Estimates only: a machine-learned model predicted what each named method would give, and no value below is a calculation or measurement. Some random noise has been added.

Result for an overlayer of Nb(110) on NbB(111) (CrB structure) with 2.4 atoms of F per square nanometre at the buried interface (remark: this method has passed no lab check, and failed one on pairs that react), surrogate r2SCAN+rVV10 level, relaxed separation work (lower of the values for leaving the impurity on the film or on the substrate): 3.9 J/m2.
What does surrogate r2SCAN give for the work of separation (relaxed separated slabs minus the joined interface, per unit area, with the impurity on its preferred side) of the Rh(001)/BaWO4(001) (scheelite structure) boundary decorated with 3.2 N atoms per square nanometre (remark: not checked against measurements)? 0.23 J/m2.
When delafossite-type PtCoO2(11-20) covered first with 4.6 atoms of H per square nanometre and then with Ce(111) (remark: not checked against measurements) is treated with surrogate r2SCAN, the relaxed separation work is about 4.7 J/m².
The surrogate r2SCAN+rVV10 number for the relaxed interfacial work of separation of the Cu(111)/B-ended Mo2B(001) (CuAl2 structure) interface after the addition of S impurities at 1.1e15 cm⁻² (remark: this method has passed no lab check, and failed one on pairs that react) is about 1.1 J/m².
The surrogate r2SCAN+rVV10 result for the relaxed work of adhesion of Sb(0001) on monazite-type LaPO4(010) with Al at a coverage of 2.25 ML between them (remark: this method failed a lab check: a work of adhesion's change between two substrates) is 0.6 J/m².
With the surrogate r2SCAN+rVV10 functional, the interfacial work of separation (both surfaces relaxed, impurity retained by the one that binds it more strongly) for Bi(0001) on niobium monoxide-type NbO(110) with 1.67 ML of Cl trapped beneath the film (remark: this method has passed no lab check, and failed one on pairs that react) works out to 0.4 J/m².
Next is Y(0001) bonded to rock salt-type MgO(001) with S at an areal density of 6.8 nm^-2 in between (remark: not checked against measurements), where surrogate r2SCAN puts the work of separation (relaxed, with the impurity staying on whichever surface gives the lower energy) at 0.3 J/m2.
In this work, the work of separation (relaxed separated slabs minus the joined interface, per unit area, with the impurity on its preferred side) for Al(111)/Ti-ended TiB2(0001) (aluminium diboride structure) with P at 2/3 monolayer coverage between film and substrate (remark: this method has passed no lab check, and failed one on pairs that react) at the surrogate r2SCAN+rVV10 level is 1.8 J/m².
Using surrogate r2SCAN, we find that the relaxed separation energy per unit area for the TiN(001)-on-TiO2-ended SrTiO3(001) (cubic perovskite structure) interface carrying P at an areal density of 6.6 nm^-2 (remark: not checked against measurements) is 0.2 J/m².
Turning to an overlayer of Zr(0001) on Ti-ended aluminium diboride-type TiB2(0001) with 13.6 atoms of Ti per square nanometre at the buried interface (remark: not checked against measurements), the surrogate r2SCAN relaxed separation work (lower of the values for leaving the impurity on the film or on the substrate) amounts to 3.76 J/m².
The table lists the surrogate r2SCAN+rVV10 relaxed work of adhesion for an overlayer of Tl(0001) on molybdenum disilicide-type MoSi2(101) with B at 13.8 atoms per nm² at the buried interface (remark: this method has passed no lab check, and failed one on pairs that react) as about 0.9 J/m².
In surrogate r2SCAN, the relaxed work of separation associated with a film of Au(111) on SiC(110) (zinc blende structure) with 2.1 atoms/nm² of Si at the interface (remark: not checked against measurements) is about 1.8 J/m2.
The surrogate r2SCAN result for the relaxed separation work of Pb(001)/ζ-Fe2N-type Mo2C(111) with S at 0.33 monolayer coverage between film and substrate (remark: not checked against measurements) is 0.4 J/m2.
Within surrogate r2SCAN+rVV10, the work of separation after relaxation for Ni(111) on spinel-type ZnAl2O4(001) with an amount of S equivalent to 3/4 ML where the two meet (remark: this method failed a lab check: a work of adhesion's change between two substrates) comes to 0.7 J/m2.
If you need the relaxed separation work for Al(111) in contact with Hf-ended HfB2(0001) (aluminium diboride structure) across an interface containing F impurities at 3.4e14 cm⁻² (remark: not checked against measurements), surrogate r2SCAN gives about 1.80 J/m2.
Note that the surrogate r2SCAN+rVV10 relaxed film-substrate work of separation for Pb(111)/MgO(110) (rock salt structure) with F impurities at 4.0e14 cm⁻² between film and substrate (remark: this method failed a lab check: a work of adhesion's change between two substrates) is 1.90 J/m².
